Surrogate-model predictions

Formula  Space group  System  Functional  Result
zinc-blende AlAs  F-43m  As vacancy beside Mg substituting for Al  estimated HSE06  binding energy with pair and constituents neutral 2.49 eV
zinc-blende GaAs  -  first-neighbour pair formed by one F atom in place of a host As atom and a single Cl interstitial  ML-estimated HSE06  pair binding energy (F_As(0) + Cl_i(-1) → F_As–Cl_i(-1)) 1.57 eV
InGaZnO4  P2/m  Si_O-V_O complex, an ordered alloy  ML-estimated HSE06  E_B (neutral) 1.92 eV
anatase TiO2  I41/amd  Ni_i interstitial beside In on the Ti site  ML-HSE06  charge-conserving binding energy for In_Ti(-1) + Ni_i(+1) → In_Ti–Ni_i(0) 0.24 eV
zircon, ZrSiO4  -  As on O's site next to a vacancy of Zr  surrogate HSE06  defect-pair binding energy for As_O(+3) + v_Zr(-2) → As_O–v_Zr(+1) 7.42 eV
BN  F-43m  complex of one Ta atom in place of a host B atom and a single O interstitial at nearest-neighbour separation  surrogate HSE06  fixed-charge binding energy (q = -1) 3.43 eV
polar orthorhombic HfO2  Pca21  As_O substitutional defect next to the Cr_i defect  surrogate HSE06  charge-neutral pair binding energy 2.27 eV
4H-SiC  P63mc  nearest-neighbour configuration of the B-on-Si substitution and one Te atom in place of a host Si atom  ML-estimated HSE06  energy lowering upon pairing, B_Si(-1) + Te_Si(0) → B_Si–Te_Si(-1) 0.41 eV
cubic diamond (C)  -  As_C substitution paired with a Be atom at an interstitial site  ML-HSE06  pair binding energy for a Fermi level at mid-gap -0.59 eV
CuAu-I ordered InGaAs2  -  Li_Ga-Sc_In complex, an ordered alloy  ML-estimated HSE06  equilibrium binding energy at the conduction band's bottom -0.05 eV
silicon  -  first-neighbour pair formed by an interstitial Ni atom and interstitial Cu  surrogate HSE06  binding energy for Cu_i(0) + Ni_i(0) → Cu_i–Ni_i(0) 0.18 eV
HfZrO4  Pc  1NN complex of substitutional Al on the Zr site with a single P atom replacing Zr, an ordered alloy  estimated HSE06  neutral-state association energy 4.3 eV
β-Ga2O3  -  Li replacing a Ga atom beside In at a Ga site  ML-predicted HSE06  stabilization energy of the pair in In_Ga(0) + Li_Ga(-2) → In_Ga–Li_Ga(-2) 0.04 eV
wurtzite BeO  -  In on the Be sublattice in the first coordination shell of the V_O defect  surrogate HSE06  charge-conserving binding energy for In_Be(0) + v_O(0) → In_Be–v_O(0) 4.08 eV
baddeleyite (ZrO2)  -  Li_Zr substitution next to substitutional Zn on the Zr sublattice  ML-predicted HSE06  fixed-charge binding energy (q = +1) 1.17 eV
α-quartz SiO2  -  Al replacing a Si atom next to Be at a Si site  estimated HSE06  energy released by the reaction Al_Si(0) + Be_Si(+1) → Al_Si–Be_Si(+1) 1.48 eV
θ-Al2O3  -  Ge_Al-N_O pair  ML-estimated HSE06  pair binding energy (Ge_Al(-1) + N_O(-1) → Ge_Al–N_O(-2)) -0.32 eV
wurtzite AlN  -  Zr_Al substitution beside a phosphorus atom occupying a nitrogen site  surrogate HSE06  binding energy of the +2 complex -0.47 eV
A-type La2O3  -  zinc on the lanthanum site beside indium on the lanthanum site  surrogate HSE06  reaction energy gain for In_La(0) + Zn_La(-1) → In_La–Zn_La(-1) 0.25 eV
rutile SnO2  -  extra Cu atom between lattice sites next to Be substituting for Sn  ML-estimated HSE06  binding energy (positive if they attract) (between neutral defects) 5.06 eV
ZB InP  -  Ga_P-Hf_In pair  surrogate HSE06  binding energy of the neutral pair 1.14 eV
zinc-blende GaP  -  nearest-neighbor pair of a Zn atom occupying a Ga site and Sc substituting for Ga  ML-estimated HSE06  binding energy with the Fermi level at the conduction band's bottom 0.02 eV
B1 MgO  -  N on O's site next to Sn on Mg's site  ML-estimated HSE06  neutral complex dissociation energy 3.42 eV
bixbyite In2O3  -  C_In-C_O complex  ML-predicted HSE06  binding energy with pair and constituents neutral 3.28 eV